Calculated results with some random noise added

We ran approximate HSE06 on a pair made of a Mg-on-Hf substitution and a Si-on-Hf substitution in monoclinic hafnia (remark: some electrons of Mg_Hf–Si_Hf(-3) may be the host's own; some electrons of Mg_Hf–Si_Hf(-4) may be the host's own; Mg_Hf–Si_Hf(-4) may not be converged) and found that its (4-/3-) charge transition level above the VBM is 5.28 eV.